Estimates from a network trained on simulations for possibly hypothetical materials.

ML-r2SCAN meta-GGA predicts that Y2HfCo in Pnma has an interband ε2 (5 eV) of 5.7.
ML-r2SCAN meta-GGA gives cubic Cu2MgSc in No. 225 an interband ε2 (5 eV) of 8.0.
ML-r2SCAN meta-GGA gives Mg3Ga3Al in R-3m an interband ε2 (5 eV) of 2.5.
ML-r2SCAN meta-GGA predicts that rhombohedral GaHf3Sc4 in No. 166 has an interband ε2 (5 eV) of 7.0.
ML-r2SCAN meta-GGA predicts that rhombohedral In4AuPt2 in No. 166 has an interband ε2 (5 eV) of 5.0.
ML-r2SCAN meta-GGA predicts that monoclinic RuMg2Ge2 in No. 12 has an interband ε2 (5 eV) of 9.
ML-r2SCAN meta-GGA predicts that orthorhombic AlZr3N in No. 63 has an interband ε2 (5 eV) of 8.2.
ML-r2SCAN meta-GGA gives monoclinic In2Ag2Mg in No. 12 an interband ε2 (5 eV) of 2.0.
ML-r2SCAN meta-GGA predicts that orthorhombic AlCu2Sc6 in No. 71 has an interband ε2 (5 eV) of 6.2.
ML-r2SCAN meta-GGA gives trigonal AgBSc14 in No. 150 an interband ε2 (5 eV) of 4.7.
ML-r2SCAN meta-GGA predicts that tetragonal Ga3Ir4MgY2 in No. 115 has an interband ε2 (5 eV) of 6.3.
ML-r²SCAN+rVV10 gives monoclinic Hf4PTe5 in No. 12 an interband ε2 (5 eV) of 9.
ML-r2SCAN meta-GGA gives orthorhombic Cu3Zn2Sm2Ra3 in No. 64 an interband ε2 (5 eV) of 3.7.
ML-r2SCAN meta-GGA predicts that tetragonal MgCo9SiSn in No. 123 has an interband ε2 (5 eV) of 6.7.
ML-r²SCAN+rVV10 gives Gd4Sb2N2Se in C2/m an interband ε2 (5 eV) of 8.2.
ML-r2SCAN meta-GGA gives tetragonal Y2N4Ga3Ge in No. 115 an interband ε2 (5 eV) of 7.8.